# Properties predicted by machine learning for real and hypothetical materials

We ran ML-r2SCAN+U on nickel vanadium molybdenum oxide (NiV₂MoO₆) [R3, No. 146] and found that its predicted volume deformation potential of the minimum direct band gap is 1.44 eV. We ran ML-DFT (r2SCAN) on Nb₄Ir₅Ga intermetallic [P4/mmm, No. 123] and found that its ε″ (interband, 1.5 eV) is 12.2. We ran ML-DFT (r2SCAN) on ScMg₂Rh₄In intermetallic [P4/mmm, No. 123] and found that its Young's modulus E is 193 GPa. We ran ML-DFT (r2SCAN) on CoPd2Pb2 [I4/mmm] and found that its C12 is 69 GPa. When barium indium nitride (Ba₂In₃N₂) [P2/m, No. 10] is calculated with ML-DFT (r2SCAN), the ρ_calc is 6.01 g/cm^3. We ran ML-DFT (r2SCAN) on SrNa3Si [Cmce] and found that its average interband dielectric loss factor ε″ over the 800–2500 nm band is 16.9. We ran ML-DFT (r2SCAN) on Mg₃Rh₃In intermetallic [R3̄m, No. 166] and found that its Poisson ratio (ν) is 0.282. When BaIrB [Pnna] is calculated with ML-DFT (r2SCAN), the visible transmittance T_vis at a film thickness of 10 nm is 38.5 %. We ran ML-r2SCAN+U and HSE06 on manganese tantalum vanadium oxide (MnTaVO₆) [P3̄1c, No. 163] and found that its birefringence magnitude is 0.284. We ran ML-r2SCAN+rVV10 on barium calcium magnesium arsenide (Ba₂Ca₃Mg₁₀As₁₀) [Ibam, No. 72] (at T = 300 K) and found that its C_v-weighted anharmonic phonon linewidth as % of frequency is 1.87. When Ge₂SiAs₃ [C2/m, No. 12] (at T = 300 K) is calculated with ML-r2SCAN+rVV10, the lattice thermal conductivity κ_l in the c direction is 8.0 W/m-K. We ran ML-r2SCAN with HSE06 band edges on a Sb(Ge) center in Ge₅Si₁₁ [P1, No. 1] (in the growth limit that most favours this defect) (remark: further charges may be stable) and found that its energy of formation for net charge -1 with the electron chemical potential at the VBM is 2.79 eV.